Estimates, from a fitted model

# ML-estimated indentation hardness [gigapascals]; ML-estimated volume per atom [Å^3]; ML-estimated Young's modulus [GPa]; ML-estimated formation enthalpy [eV/atom]; ML-estimated thermal conductivity [W/(m K)]
Nb₂In₃Mo is 4.06 19.31 166 -0.09 10.1
Cr₂AlB is 9.4 10.91 306 -0.30 25.7
LiScTe2 (R-3m) is 1.70 25.8 57 -1.37 1.66
CaSnP2 is 4.05 25.7 52 -0.64 4.46
Na6Cd16Cu7 is 1.81 20.4 55 -0.09 77
Ti₅SiMn₂ is 10.4 15.12 197 -0.41 7.5
Yb₃Ta₃N₈ is 16.0 12.12 300 -1.50 6.3
SrSmAgS3 is 2.21 23.5 77 -1.83 1.13
Mn₀.₉Fe₀.₁TiO₃ (R3̄, #148) is 6.3 10.93 180 -2.81 3.53
Fe₀.₂₉Co₀.₇₁Si is 10.6 11.18 299 -0.46 6.3
AlV2 (Fd-3m) is 4.96 14.26 203 -0.19 18.4
KCuGeSe₃ is 1.64 26.0 33.6 -0.66 0.79
InSbSe is 1.66 30.8 31.9 -0.40 1.61
Pt₀.₁₃Re₀.₈₇ is 8.0 14.67 490 -0.15 37.9
Ir₃O is 8.1 12.79 297 -0.01 25.6
ordered GaAgTe₀.₅Se₁.₅ is 1.94 25.6 47.4 -0.46 0.73